Approximate values from a learned model for possibly hypothetical materials:

Crystal  Space group  Case  Method  Remark  Result
In0.3125Al0.6875P/Al0.9375Ga0.0625As0.625Sb0.375 on InP(110)  -  -  ML-HSE06 + spin-orbit coupling  this method failed a lab check  valence-band edge of the first layer above that of the second layer -0.55 eV
β-Y0.25Al1.75O3/β-Al0.75In0.5Ga0.75O3 on β-Al0.75Ga1.25O3(010)  -  -  an ML model of a dielectric-dependent hybrid + spin-orbit coupling  this method failed a lab check  conduction-band edge of the second layer above that of the first layer -2.02 eV
ScFeGa2  Pnma  (100) surface  ML-r2SCAN  -  electron work function 3.56 eV
NaBiMnCl6  P312  -  ML-r2SCAN+U+rVV10  -  predicted VBM–CBM gap 3.87 eV